Calculated results with some random noise added

* monoclinic HfO$_{2}$, La substitutional on Hf next to a Mg substitutional on Hf (La$_\text{Hf}$–Mg$_\text{Hf}$): approximate hybrid DFT (HSE06) binding energy (positive if they attract) (La_Hf(-1) + Mg_Hf(-2) → La_Hf–Mg_Hf(-3)) 0.01 eV
* 4H-SiC, C on the Si site next to an interstitial H atom (C$_\text{Si}$–H$_\text{i}$): approximate hybrid DFT (HSE06) binding energy (positive if they attract) (Fermi level at the conduction band's bottom) 0.89 eV
* HfZrO$_{4}$ (Pc), Mg substitutional on Hf next to a W substitutional on Hf (Mg$_\text{Hf}$–W$_\text{Hf}$), compositionally ordered alloy: approximate hybrid DFT (HSE06) binding energy (positive if they attract) (Mg_Hf(-2) + W_Hf(-1) → Mg_Hf–W_Hf(-3)) 0.2 eV